Machine-learning estimates, not calculations

Calculations on R-3m HgIn(01-12) on I4/mcm Mo5Ge3(110) with estimated r²SCAN+rVV10 yield a work of interfacial separation of 2.2 J m⁻².
Calculations on the TaO₂ (110) (P4₂/mnm)/Pd (111) (Fm3̄m) interface with estimated r²SCAN+rVV10 yield a work of interfacial separation of 2.09 J m⁻².
With estimated r²SCAN+rVV10, we obtain for the TiAlN₂ (001) (P4/mmm) [rock salt (100)]/Rb₂TeCl₆ (111) (Fm3̄m) interface (remark: this method failed a lab check: work of separation) a work of interfacial separation of 1.28 J m⁻².
Calculations on P6/mmm TaB2(10-11) on P213 RhSi(100) with estimated r²SCAN+rVV10 yield a work of interfacial separation of 2.82 J m⁻².
With estimated r²SCAN+rVV10, we obtain for Co (0001)/rhombohedral MoB2-structured MoB₂ (011̄2) (remark: this method has passed no lab check, and failed one on pairs that react) a work of separation (WoS) of 3.74 J m⁻².
Calculations on the NbRu (101) (P4/mmm)/NaI (110) (Fm3̄m) interface with estimated r²SCAN+rVV10 (remark: this method failed a lab check: work of separation) yield a work of interfacial separation of 0.96 J m⁻².
Calculations on Fm-3m ZrC(100) on P63mc CdS(10-10) with estimated r²SCAN+rVV10 (remark: this method failed a lab check: work of separation) yield a work of interfacial separation of 0.9 J m⁻².
Calculations on the W₂C (010) (Pbcn)/TmAu (110) (Pm3̄m) interface with estimated r²SCAN+rVV10 yield a work of interfacial separation of 3.8 J m⁻².
Calculations on the CoSn₂ (100) (I4/mcm)/PrCd (111) (Pm3̄m) interface with estimated r²SCAN+rVV10 yield a work of interfacial separation of 2.34 J m⁻².
Calculations on the Hf (101̄1) (P6₃/mmc)/BaSiO₃ (001) (P2₁2₁2₁) interface with estimated r²SCAN+rVV10 (remark: this method failed a lab check: work of separation) yield a work of interfacial separation of 1.47 J m⁻².
Calculations on Fm-3m PtIn2(111) on Fm-3m Rh(111) with estimated r²SCAN+rVV10 yield a work of interfacial separation of 2.96 J m⁻².
Calculations on the TbMg (100) (Pm3̄m)/Ir₂P (111) (Fm3̄m) interface with estimated r²SCAN+rVV10 yield a work of interfacial separation of 3.96 J m⁻².
With estimated r²SCAN+rVV10, we obtain for P63/mmc Ru(0001) on Im-3m Ta(111) a work of interfacial separation of 5.07 J m⁻².
Calculations on the Pd₂Ge (101̄0) (P6̄2m)/ThSe (100) (Fm3̄m) interface with estimated r²SCAN+rVV10 yield a work of interfacial separation of 2.35 J m⁻².
Calculations on Im-3m Mo(110) on Pnma LaAsTe(100) with estimated r²SCAN+rVV10 (remark: this method failed a lab check: work of separation) yield a work of interfacial separation of 2.07 J m⁻².
With estimated r²SCAN+rVV10, we obtain for P63/mmc InSe(0001) on Pnma PbBr2(001) a work of interfacial separation of 0.19 J m⁻².
Calculations on the ScPt (110) (Pm3̄m)/CoSi₂ (110) (Fm3̄m) interface with estimated r²SCAN+rVV10 yield a work of interfacial separation of 2.99 J m⁻².
With estimated r²SCAN+rVV10, we obtain for the Ni₃N (0001) (P6₃22)/NbGa₃ (001) (I4/mmm) interface a work of interfacial separation of 3.86 J m⁻².
Calculations on the Nb₅Ge₃ (110) (I4/mcm)/RbAu (110) (Pm3̄m) interface with estimated r²SCAN+rVV10 (remark: this method failed a lab check: work of separation) yield a work of interfacial separation of 1.4 J m⁻².
Calculations on the TiN (100) (Fm3̄m)/CoCr₂O₄ (100) (Fd3̄m) interface with estimated r²SCAN+rVV10 (remark: this method failed a lab check: work of separation) yield a work of interfacial separation of 2.95 J m⁻².
With estimated r²SCAN+rVV10, we obtain for Tl (0001)/aluminium diboride-structured YB₂ (101̄1) (remark: this method has passed no lab check, and failed one on pairs that react) a work of separation (WoS) of 1.47 J m⁻².
Calculations on the FePt (100) (P4/mmm)/ZrGe₂ (021) (Cmcm) interface with estimated r²SCAN+rVV10 yield a work of interfacial separation of 3.25 J m⁻².
With estimated r²SCAN+rVV10, we obtain for R-3m RbSmSe2(10-14) on Fm-3m CdF2(110) a work of interfacial separation of 0.96 J m⁻².
Calculations on the Pt (111) (Fm3̄m)/NiB (110) (Cmcm) interface with estimated r²SCAN+rVV10 yield a work of interfacial separation of 3.62 J m⁻².
Calculations on P63/mmc Ta4AlC3(0001) on P63/mmc La(0001) with estimated r²SCAN+rVV10 yield a work of interfacial separation of 3.01 J m⁻².
Calculations on the YIr₂ (111) (Fd3̄m)/MgAu (111) (Pm3̄m) interface with estimated r²SCAN+rVV10 yield a work of interfacial separation of 3.06 J m⁻².
Calculations on Ce (001)/ilmenite-structured MgTiO₃ (101̄4) with estimated r²SCAN+rVV10 (remark: this method failed a lab check: a work of adhesion's change between two substrates) yield a work of separation (WoS) of 1.69 J m⁻².
With estimated r²SCAN+rVV10, we obtain for the LaZn₅ (101̄0) (P6/mmm)/NbPd₃ (001) (I4/mmm) interface a work of interfacial separation of 3.45 J m⁻².
With estimated r²SCAN+rVV10, we obtain for I-4 ZnGa2Te4(001) on I-42m Cu2CdSiTe4(001) a work of interfacial separation of 0.65 J m⁻².
Calculations on the Ti₃Al (0001) (P6₃/mmc)/Fe₃Al (100) (Fm3̄m) interface with estimated r²SCAN+rVV10 yield a work of interfacial separation of 3.9 J m⁻².
Calculations on the BaSnO₃ (100) (Pm3̄m)/DyNiSb (100) (F4̄3m) interface with estimated r²SCAN+rVV10 yield a work of interfacial separation of 2.24 J m⁻².
Calculations on the TiAl (001) (P4/mmm)/MoC (101̄0) (P6̄m2) interface with estimated r²SCAN+rVV10 yield a work of interfacial separation of 6.96 J m⁻².